Estimates, from a fitted model

# ML-estimated transverse sound velocity [km/s]; ML-estimated total thermal conductivity [W/mK]; ML-estimated Debye temperature [kelvins]; ML-estimated compression modulus [GPa]; ML-estimated nanoindentation hardness [HV]
CoTa₃Se₁₀: 1.82, 1.69, 200, 45.4, 284
H0.4F1.6: 1.48, 1.81, 180, 5.5, 64
Be₃Bi₂: 1.96, 7.1, 230, 60, 213
La0.22Bi1.78S3: 1.84, 0.66, 210, 44.5, 140
BaOsS₃: 2.00, 1.08, 230, 61, 339
Sr6SnO8: 3.33, 2.92, 410, 99, 567
BaCaFeP₂: 2.76, 2.11, 300, 51, 386
La₃Al₅O₁₂: 3.97, 6.8, 580, 154, 1350
K₂HfZn₃As₄: 2.06, 1.72, 230, 38.4, 332
Zn₀.₉Cl₀.₁: 2.22, 29.5, 280, 63, 249
In₃S: 1.56, 18.6, 170, 42.4, 67
YOLa: 2.44, 12.4, 260, 66, 397
BaSe₃I: 1.48, 0.56, 150, 23.2, 111